Values estimated by a neural network for possibly hypothetical materials:

With ML-r2SCAN meta-GGA, we obtain for Hf2PdSb3 (space group P-4m2) an elastic constant (C13) of 74 GPa. Calculations on intermetallic Mg3PdZn3 (space group Imm2, No. 44) with ML-r2SCAN meta-GGA yield an elastic constant (C13) of 46 GPa. Calculations on YIr2GeP (space group I4mm, No. 107) with ML-r2SCAN meta-GGA yield an elastic constant (C13) of 119 GPa. With ML-r²SCAN+U, we obtain for MgMnAsS6 (space group P-31c, No. 163) an elastic constant (C13) of 30 GPa. Calculations on Mg10(AsO4)6S (space group P-3) with ML-r2SCAN meta-GGA yield an elastic constant (C13) of 66 GPa. Calculations on intermetallic Y2CdZn3Ga4 (space group P-42m, No. 111) with ML-r2SCAN meta-GGA yield an elastic constant (C13) of 60 GPa. With ML-r²SCAN+rVV10, we obtain for La4Mn2Te8Rh2Au (space group P3m1, No. 156) an elastic constant (C13) of 41 GPa. With ML-r2SCAN meta-GGA, we obtain for the nickel phosphide Ni5P2 (space group Cccm, No. 66) an elastic constant (C13) of 166 GPa. Calculations on the lanthanum rhenium gold silicide La2Re4AuSi3 (space group P-4m2, No. 115) with ML-r2SCAN meta-GGA yield an elastic constant (C13) of 122 GPa. With ML-r2SCAN meta-GGA, we obtain for MnRu3Co4 (space group P4/mmm) an elastic constant (C13) of 174 GPa. With ML-r2SCAN meta-GGA, we obtain for Mn6Cr4Co2SiGe3 (space group Cmmm, No. 65) an elastic constant (C13) of 72 GPa. Calculations on Zr4MoCo (space group Cmmm) with ML-r2SCAN meta-GGA yield an elastic constant (C13) of 82 GPa. Calculations on Ca2Y4Al9Ga5Rh3 (space group Pm) with ML-r2SCAN meta-GGA yield an elastic constant (C13) of 49 GPa. Calculations on intermetallic TaCo2Pd (space group P4/mmm, No. 123) with ML-r2SCAN meta-GGA yield an elastic constant (C13) of 171 GPa. With ML-r²SCAN+rVV10, we obtain for Al5As3Te3 (space group Pmmm) an elastic constant (C13) of 30 GPa. With ML-r2SCAN meta-GGA, we obtain for Y8Fe2Ge3B14 (space group P321) an elastic constant (C13) of 48 GPa. Calculations on weberite-type Dy3TaO7 (space group C2221, No. 20) with ML-r2SCAN meta-GGA yield an elastic constant (C13) of 108 GPa. Calculations on CaBiRhO6 (space group P-31c) with ML-r2SCAN meta-GGA yield an elastic constant (C13) of 59 GPa. Calculations on the lutetium rhodium aluminum silicide Lu2RhAl4Si2 (space group R3m, No. 160) with ML-r2SCAN meta-GGA yield an elastic constant (C13) of 56 GPa. Calculations on CaSi2Sb (space group P4/nmm, No. 129) with ML-r2SCAN meta-GGA yield an elastic constant (C13) of 29 GPa. With ML-r2SCAN meta-GGA, we obtain for the platinum tin boride PtSnB (space group R-3m, No. 166) an elastic constant (C13) of 86 GPa. Calculations on the calcium gallium germanide Ca3Ga4Ge4 (space group P4/ncc, No. 130) with ML-r2SCAN meta-GGA yield an elastic constant (C13) of 33 GPa. Calculations on Sr14Ge6W2C2N9 (space group C2/m, No. 12) with ML-r2SCAN meta-GGA yield an elastic constant (C13) of 29 GPa. Calculations on Ru3Ge (space group Imm2) with ML-r2SCAN meta-GGA yield an elastic constant (C13) of 185 GPa.